ML estimates for real and hypothetical materials (not calculations)

an ML model of a dielectric-dependent hybrid + spin-orbit coupling run on Sr0.5Pb0.5Zr0.25Hf0.75O3/SrHfO3 heterojunction, (001) orientation, at the in-plane lattice constant of SrTiO3 (remark: this method failed a lab check) finished: electron barrier from the first layer into the second = 1.12 eV
an ML model of a dielectric-dependent hybrid + spin-orbit coupling run on SrSnxTi1−xO3 (x = 0.75)/PbTiO3 heterojunction, (001) orientation, at the in-plane lattice constant of Sr0.5Ca0.5Hf0.25Sn0.75O3 (remark: this method failed a lab check) finished: electron barrier from the first layer into the second = -1.31 eV
an ML model of a dielectric-dependent hybrid + spin-orbit coupling run on Ba0.5Ca0.5Zr0.75Ge0.25O3/AgTaO3 on AgNbO3(001) (remark: this method failed a lab check) finished: electron barrier from the first layer into the second = -1.62 eV
an ML model of a dielectric-dependent hybrid + spin-orbit coupling run on CaSnO3/Sr0.5Pb0.5Sn0.5Ti0.5O3 heterojunction, (001) orientation, at the in-plane lattice constant of Sr0.5Ca0.5HfO3 (remark: this method failed a lab check) finished: electron barrier from the first layer into the second = 0.61 eV
an ML model of a dielectric-dependent hybrid + spin-orbit coupling run on SrHfxSn1−xO3 (x = 0.5)/YxBi1−xScO3 (x = 0.5) heterojunction, (001) orientation, at the in-plane lattice constant of SrHfO3 (remark: this method failed a lab check) finished: electron barrier from the first layer into the second = -1.18 eV
an ML model of a dielectric-dependent hybrid + spin-orbit coupling run on K0.5Na0.5Ta0.5Sb0.5O3/KTaO3 heterojunction, (001) orientation, at the in-plane lattice constant of SrSnO3 (remark: this method failed a lab check) finished: electron barrier from the first layer into the second = -0.81 eV
an ML model of a dielectric-dependent hybrid + spin-orbit coupling run on KNbO3/NaTaxSb1−xO3 (x = 0.5) heterojunction, (001) orientation, at the in-plane lattice constant of Ba0.5Ca0.5HfO3 (remark: this method failed a lab check) finished: electron barrier from the first layer into the second = 1.12 eV
an ML model of a dielectric-dependent hybrid + spin-orbit coupling run on SrHfxTi1−xO3 (x = 0.5)/SrZrxTi1−xO3 (x = 0.75) heterojunction, (001) orientation, at the in-plane lattice constant of La0.5Y0.5ScO3 (remark: this method failed a lab check) finished: electron barrier from the first layer into the second = -0.05 eV